Task: estimate the ML-HSE06+SOC result for Al0.1875Ga0.8125As0.375Sb0.625/GaAs0.1875Sb0.8125 on In0.25Ga0.75As(001) (remark: this method failed a lab check).
Answer: valence band offset Ev(Al0.1875Ga0.8125As0.375Sb0.625) − Ev(GaAs0.1875Sb0.8125) -0.3 eV

Q: What does ML-r²SCAN give for LaZn3As3 [Pnma]?
A: The optical permittivity ε_opt is 15.

Task: estimate the ML-r2SCAN+rVV10 result for Cs3BF6 [Fm-3m].
Answer: shear modulus G 7 GPa

Q: What does ML-r²SCAN give for W on Ge(001)?
A: The interface energy per unit area is 1.9 J m⁻².

Q: What does ML-r²SCAN give for ZrPtAs [P63/mmc]?
A: The compression modulus is 166 GPa.

Q: What does ML-r²SCAN give for a-Y2O3–HfO2–B2O3–Nb2O5 (24.6 mol% Y2O3, 41.3 mol% HfO2, 18.3 mol% B2O3, 15.9 mol% Nb2O5) (remark: a learned potential made the glass)?
A: The static relative permittivity is 17.

Task: estimate the ML-HSE result for Na5As3O10·6H2O [P-1].
Answer: estimated E_gap 5.8 eV

Task: estimate the ML-r2SCAN with HSE06's shift result for Al25.6Si9.6La8.2O30N26.6 glass (remark: a learned potential made the glass; this method failed a lab check).
Answer: estimated Tauc gap 4.5 eV

Task: estimate the ML-r2SCAN, quasi-harmonic to first order result for YMgFe4 [F-43m].
Answer: r2SCAN-calculated average linear thermal expansivity at room temperature 15 ppm/K

Task: estimate the ML-r²SCAN result for Ti4Li5Ga [P4/mmm].
Answer: formation energy per atom 0.0 eV per atom

Q: What does ML-r²SCAN give for a-Al75Y13B12 (at.%) (remark: a learned potential made the glass)?
A: The dens. is 3.6 g cm⁻³.

Task: estimate the ML-r²SCAN result for the W impurity in Al at T = 650 K.
Answer: Gibbs energy of GB segregation -0.4 eV